# ML estimates for real and hypothetical materials (not first-principles results)

ML-r2SCAN gives the (110) ZrVO4 surface (space group I4_1md) an E_vac − E_VBM of 5.4 eV.

ML-RPBE gives the (001) TaGaSn surface (space group P4/nmm) a RPBE adsorption energy of C of 3.3 eV.

ML-r2SCAN predicts that the (100) ZrIrSb surface (space group Pnma) has a surface energy per unit area of 1.5 J/m².

ML-r2SCAN gives the (010) surface of SnCeO4 (space group P2/c) a r²SCAN adsorption energy of NH3 of -1.2 eV.

ML-r2SCAN predicts that MnCuAu2 (space group Pmmm) has a Drude plasma energy ħΩ_p of 6.4 eV.

ML-r2SCAN predicts that Be2BPN4 (space group P2_1/c) has an ion-clamped dielectric constant (r²SCAN) of 4.3.

ML-r2SCAN+U gives FrZnNiF6 (space group Imma) a K0 of 60 GPa.

ML-r2SCAN gives a crystalline MoNb/HfO2 stack (remark: a learned potential made the glass; this method failed a lab check) an effective work function of 3.9 eV.

ML-r2SCAN gives La2Ta4W3 (space group P-3m1) a shear modulus of 35 GPa.

ML-r2SCAN+rVV10 predicts that P6222 NbGe2(0001) on F-43m ScPdSb(110) (remark: this method failed a lab check) has a work of separation per unit area of 2.3 J/m².

ML-r2SCAN gives Mn and Ru on each other's sites in Ta3Mn10Nb9Ru2 (space group Immm) (charge: 0) a site-exchange energy for two neighboring atoms of -0.2 eV.

ML-r2SCAN predicts that Gd7ScNb8O32 (space group C2) has a ΔHf of -3.4 eV atom⁻¹.

ML-r2SCAN+rVV10 gives I4/mmm ZrAl3(101) grown on R-3m Ba3As2O8(0001) (remark: this method failed a lab check) a work of separation per unit area of 0.7 J/m².

ML-DD-RSH-CAM gives the point defect V_N in LaMn6InP3N11 (space group P2_1) (remark: further charges may be stable) a trap level Et − Ev (-/0) of 2.1 eV.

ML-r2SCAN+rVV10 predicts that Ru(0001) on top of Ca-terminated orthorhombic perovskite-type CaSnO3(010) (remark: this method failed a lab check) has an interface separation energy of 1.2 J/m².

ML-r2SCAN+rVV10 predicts that the (01-12) GeSbAsTe surface (space group R3m) has a surface energy per unit area of 0.4 J/m².